A fitted model's guesses for possibly hypothetical materials (not simulated directly):

compound; symmetry; system; method; remark; result
I4/mmm TiAl3(001) on P-3m1 CaMg2N2(0001); -; -; ML-r2SCAN+rVV10 with HSE06 band edges; this method failed a lab check; E_c − E_F at the interface 1.6 eV
monoclinic CuTh3Na9F23; P2_1/c; -; ML-DFT-r2SCAN; -; ΔE_f -3.5 eV per atom
orthorhombic strontium zinc oxysulfide; Pbca; -; an ML model of an optimally tuned hybrid with spin-orbit coupling; -; estimated band gap E_g 4.6 eV
tetragonal Sr2Na; P4/nmm; -; ML-DFT-r2SCAN; without LO-TO splitting; highest-frequency Γ mode without LO–TO splitting 139 cm^-1
tetragonal NpEu2RhO6; P4/mmm; -; ML-DFT-r2SCAN; -; ΔE_f -2.8 eV per atom
UNi2Ge2; I4/mmm; U and Ni on each other's sites, charge: 0; ML-DFT-r2SCAN; -; formation energy of a pair of neighbouring anti-site defects 3.6 eV
hexagonal RuRaO3(21-30); P6_3/mmc; -; ML-DFT-r2SCAN; -; *NH adsorption energy ΔE from r2SCAN -0.1 eV
Hf4CuSi4; C2/m; -; ML-DFT-r2SCAN; -; bulk modulus K 161 GPa